# Learned estimates of DFT results (not first-principles results)

compound & space group & system & functional & remark & result \\
\hline
NbO(PO₄) & Pbam, No. 55 & (110) slab & ML-DFT (r2SCAN) & - & ionization energy 8.77 eV \\
CaMg(CO₃)₂ & R3̄, No. 148 & calculated at 300 K & ML-DFT (r2SCAN) & - & lattice thermal conductivity without isotope scattering 6.9 W/(m K) \\
YIn₆Nb₂ & P3̄m1, No. 164 & - & ML-DFT (r2SCAN) & - & shear elastic modulus 37.2 GPa \\
Sr4Y8Al3Zn2Ir3 & Pm & - & ML-DFT (r2SCAN) & - & formation energy -0.45 eV/atom \\
(010) Sr₃In₃As₂P₃ surface & P2/c, No. 13 & from the bulk band edges & ML-hybrid DFT (HSE06) & - & ionization energy 3.99 eV \\
Ca₂N/antimonene monolayer contact & - & - & ML-r2SCAN+rVV10 with HSE06 band edges & this method failed a lab check & φ_Bn 0.63 eV \\
K2In4SnTe8 & C2 & - & ML-DFT (r2SCAN) & - & formation energy -0.64 eV/atom \\
NaSc₅Se₈ & I4̄, No. 82 & - & ML-hybrid DFT (HSE06) & - & estimated E_gap 1.97 eV \\